Machine-learning estimates, not calculations

| formula | functional | work of separation (WoS) [J m⁻²] |
|---|---|---|
| tetragonal niobium arsenide (103)/cubic palladium(110) | ML-estimated r2SCAN+rVV10 | 3.11 |